A fitted model's guesses:

interface of strontium zirconate with lead titanate grown on LaInO₃(001)
functional: an ML model of a dielectric-dependent hybrid+SOC
remark: this method failed a lab check
valence-band offset (first layer minus the second layer): -1.5 eV

interface of β-Al₀.₅In₀.₂₅Ga₁.₂₅O₃ with β-Al₀.₅In₀.₅GaO₃ grown on β-Al₀.₇₅Ga₁.₂₅O₃(001)
functional: an ML model of a dielectric-dependent hybrid+SOC
remark: this method failed a lab check
valence-band offset (first layer minus the second layer): -0.2 eV